Approximate values from a learned model for materials that may not exist (not first-principles results)

- monoclinic Sb2P9 (No. 15), Sb_P + P_Sb antisite pair, charge: 0: ML-r2SCAN antisite pair formation energy (nearby sites) 0.50 eV
- K3Na3Li3Ge2As5 (P2), at 300 K: ML-r2SCAN lattice thermal conductivity without isotope scattering 1.02 W/(m K)
- InTa3N6 (Pna21), (210) surface: ML-r2SCAN surface energy per unit area 1.37 J/m^2
- rhombohedral AlMoO3 (No. 148): ML-r2SCAN shear modulus G 107 GPa
- film of cubic lithium fluoride (100) on cubic zinc aluminate (100): ML-r2SCAN+rVV10 with HSE06 band edges valence band discontinuity ΔEv (positive if higher in the film) -1.31 eV
- (11-1) monoclinic ZnAu2F12 surface (No. 15), from the bulk band edges: ML-HSE06 ionisation energy 11.48 eV
- triclinic Ba11BiCu6W6O36 (No. 1), Ba_Cu, optimal growth conditions for forming the defect: ML-r2SCAN with HSE06 band edges (remark: further charges may be stable) formation energy with the Fermi level at midgap 2.91 eV
- hexagonal LiTa2N3 (No. 193), Li_Ta + Ta_Li antisite pair, charge: 0: ML-r2SCAN antisite pair formation energy (nearby sites) 2.36 eV
- (110) tetragonal Gd2BeC2 surface (No. 139): ML-r2SCAN+rVV10 work function φ 3.24 eV
- hexagonal Np3Se4 (No. 176): ML-r2SCAN intraband plasma frequency 1.06 eV
- tetragonal ordered Mg0.6Hg0.4Se (No. 119): ML-r2SCAN+rVV10 valence-band hole effective mass 0.93 m₀
- orthorhombic C10H12KF4N2NbO3 (No. 67): ML-r2SCAN+rVV10 CBM effective mass 9.7 m₀